Calculated results with some random noise added

Q: What does approximate HSE06 give for the 1NN complex of Ga at a site normally held by Si with an interstitial Cu atom in diamond cubic Si?
A: The binding energy of the neutral pair is 1.87 eV.

Q: What does approximate HSE06 give for the La_Hf-W_Hf pair in monoclinic HfO2 (P21/c)?
A: The binding energy for La_Hf(-1) + W_Hf(0) → La_Hf–W_Hf(-1) is 0.26 eV.

Task: estimate the approximate HSE06 result for the O_Se-H_i pair in 2H-WSe2.
Answer: binding energy (positive if they attract) (Fermi level at the valence band's top) 0.4 eV

Q: What does approximate HSE06 give for a K interstitial beside C substituting for Si in alpha-quartz SiO2 (remark: the host may rearrange around C_Si–K_i(-1); the host may rearrange around K_i(-1))?
A: The binding energy (positive if they attract) (C_Si(0) + K_i(-1) → C_Si–K_i(-1)) is 1.88 eV.

Q: What does approximate HSE06 give for the first-neighbour pair formed by the Cd-on-Ga substitution and B on the Ga sublattice in hexagonal GaN?
A: The binding energy with pair and constituents neutral is 0.43 eV.

Task: estimate the approximate HSE06 result for a complex of Al at a Sn site and In replacing a Sn atom in rutile SnO2.
Answer: charge-neutral pair binding energy 0.07 eV

Task: estimate the approximate HSE06 result for substitutional F on the O site next to Y substituting for Zr in monoclinic ZrO2.
Answer: binding energy of the +1 complex 0.41 eV

Q: What does approximate HSE06 give for an O atom occupying a N site paired with an O atom at an interstitial site in beta-Si3N4 (remark: the host may rearrange around O_i(-2))?
A: The complex binding energy, O_N(+1) + O_i(-2) → O_N–O_i(-1) is 3.2 eV.

Q: What does approximate HSE06 give for one C atom in place of a host O atom and substitutional Si on the Ga site side by side in β-Ga2O3?
A: The binding energy (positive if they attract) (between neutral defects) is 1.24 eV.

Q: What does approximate HSE06 give for the Al_Mg-Li_Mg pair in rock-salt MgO?
A: The binding energy (attraction positive) for Al_Mg(+1) + Li_Mg(0) → Al_Mg–Li_Mg(+1) is 0.08 eV.

Q: What does approximate HSE06 give for a complex of an arsenic atom occupying a germanium site and gallium substituting for germanium in germanium?
A: The binding energy (positive if they attract) (Fermi level at the valence band's top) is 0.42 eV.

Q: What does approximate HSE06 give for the Ga-on-Al substitution and Si occupying one Al site side by side in α-Al2O3?
A: The binding energy (positive if they attract) (Ga_Al(0) + Si_Al(-1) → Ga_Al–Si_Al(-1)) is 0.16 eV.

Q: What does approximate HSE06 give for an Al atom occupying a Si site paired with B on the Si site in sinoite (Si2N2O)?
A: The binding energy of the pair in charge state +1 is 0.49 eV.

Task: estimate the approximate HSE06 result for the Al_La-Al_La pair in hexagonal La2O3 (P-3m1).
Answer: fixed-charge binding energy (q = 0) 0.48 eV

Task: estimate the approximate HSE06 result for B on the Si site next to P on the Si site in zinc-blende SiGe (an ordered alloy) (remark: B_Si–P_Si(0) can rearrange into a lower defect; B_Si(-1) can rearrange into a lower defect; P_Si(+1) can rearrange into a lower defect).
Answer: energy lowering upon pairing, B_Si(-1) + P_Si(+1) → B_Si–P_Si(0) 0.5 eV

Q: What does approximate HSE06 give for S occupying one N site in the first coordination shell of the Al monovacancy in wurtzite AlN (remark: S_N–v_Al can rearrange into a lower defect; v_Al can rearrange into a lower defect)?
A: The binding energy for all-neutral constituents is 5.84 eV.

Q: What does approximate HSE06 give for a nearest-neighbor pair of a missing N atom and Si in place of one B atom in zinc-blende BN (remark: v_N can rearrange into a lower defect)?
A: The binding energy (positive if they attract) (Si_B(+1) + v_N(-1) → Si_B–v_N(0)) is 5.05 eV.

Q: What does approximate HSE06 give for a vacancy on the Ge sublattice directly beside Si occupying one Ge site in quartz-type GeO2 (remark: Si_Ge–v_Ge(0) has rearranged away from the named sites; the host may rearrange around Si_Ge–v_Ge(0); Si_Ge–v_Ge can rearrange into a lower defect; v_Ge can rearrange into a lower defect)?
A: The association energy for Si_Ge(0) + v_Ge(0) → Si_Ge–v_Ge(0) is 0.47 eV.

Task: estimate the approximate HSE06 result for a Si_As substitution next to a vacant B site in cubic BAs (F-43m).
Answer: binding energy of the complex formed via Si_As(-1) + v_B(0) → Si_As–v_B(-1) 0.4 eV

Q: What does approximate HSE06 give for an O atom at an interstitial site beside Si substituting for Hf in Hf0.5Zr0.5O2 in hafnia's polar orthorhombic form, with Hf and Zr in alternate (001) planes (remark: the host may rearrange around O_i(+2))?
A: The stabilization energy of the pair in Si_Hf(0) + O_i(+2) → Si_Hf–O_i(+2) is 1.73 eV.

Q: What does approximate HSE06 give for As on the Te sublattice adjacent to the Cl_Te substitutional defect in zinc-blende CdTe?
A: The binding energy of the complex formed via As_Te(-1) + Cl_Te(+1) → As_Te–Cl_Te(0) is 0.35 eV.

Q: What does approximate HSE06 give for Cl on the O site next to In substituting for Zn in wurtzite ZnO?
A: The binding energy (positive if they attract) (between neutral defects) is -0.46 eV.

Task: estimate the approximate HSE06 result for the first-neighbour pair formed by a vacancy left by a missing P atom and the Sn_In substitutional defect in zinc-blende InP.
Answer: fixed-charge binding energy for Sn_In(+1) + v_P(-1) → Sn_In–v_P(0) 1.04 eV

Task: estimate the approximate HSE06 result for one Sc atom in place of a host Si atom with one F atom in place of a host C atom as its nearest neighbour in 4H-SiC (P63mc).
Answer: binding energy of the pair in charge state -1 2.04 eV